Machine-learning estimates, not calculations

compound & symmetry & case & functional & remark & transition level above valence band (+6/+4) [eV] \\
\hline
monoclinic HfO2 & P21/c & Be on Hf's site next to Se on O's site & ML-predicted HSE & shallow levels aren't counted & 0.48 \\